According to an ML model of a learned potential, a-As₃₆Ga₂₂Se₄₂ has a density (d) of 4.58 g cm⁻³. At the ML-r2SCAN+rVV10 and HSE06 level, BiCu₃O₂(SeO₃)₂F (space group Pmmn) shows an electronic part of the relative permittivity (ε_el) of 3.99. According to ML-r²SCAN, a Ti₂Ga₃/Si(110) stack has an interfacial energy γ of 0.67 J/m2. At the ML-r2SCAN+rVV10 level, a-TiO₂-ZrO₂-Nb₂O₅ (32.8 mol% ZrO₂ and 13 mol% Nb₂O₅, balance TiO₂) (remark: a learned potential made the glass) shows a Young's modulus E of 116 GPa.